Output of a DFT surrogate for real and hypothetical materials (not calculations):

Cd8LaCa2(0 1 0) slab (space group C222) / ML-r²SCAN / surface energy 0.73 J/m2
Y2CaSe4 (space group Pm) / ML-r²SCAN+rVV10 (remark: without LO-TO splitting) / highest zone-center phonon 242 cm-1
Y2C (0001)/Lu2O3 (100) / ML-r²SCAN+rVV10 (remark: this method failed a lab check) / work of separation 1.84 J/m²
Nb5Tl2Te2 (space group P4/mmm), (001) surface / ML-r²SCAN+rVV10 / surface energy 0.26 J/m2
GaAs (110)/Y5Si3 interface / ML-r²SCAN with HSE06 band edges (remark: this method failed a lab check) / electron barrier 0.47 eV
NiSiSb (space group Pbca) / ML-r²SCAN (remark: without LO-TO splitting) / highest zone-center phonon 399 cm-1
FeRb2HCl6 (space group P-3m1) / ML-r²SCAN+rVV10 / formation energy -1.53 eV/atom
As2Te2S(0001) slab (space group R-3m) / ML-r²SCAN+rVV10 / ionization potential 5.04 eV
Sc4P2N (space group I4/mmm) / ML-r²SCAN / bulk modulus 117 GPa
CoBiYS5 (space group P-1) / ML-r²SCAN+rVV10 / bulk modulus 43.9 GPa
amorphous Si74Hf26 oxide / ML-r²SCAN+rVV10 (remark: a learned potential made the glass) / formation energy -3.12 eV/atom
YCoRh2Ga4 (space group R-3m) / ML-r²SCAN / resistivity at 300 K 26.1 μΩ cm
CuIr3(1 1 4) slab (space group I-4m2) / ML-r²SCAN / work function 5.32 eV
α-In2Se3 monolayer (octahedral In down) contacted by TaN (100) / ML-r²SCAN+rVV10 with HSE06 band edges (remark: this method failed a lab check) / electron barrier -0.29 eV
β-AlGaO3/β-Ga2O3 heterojunction (substrate: β-Al0.25In0.25Ga1.5O3(−201)) / an ML model of a dielectric-dependent hybrid with spin–orbit coupling (remark: this method failed a lab check) / electron barrier from the first layer into the second -0.81 eV
Cd (0001) in contact with BaO (001) / ML-r²SCAN+rVV10 with HSE06 band edges / electron barrier 1.43 eV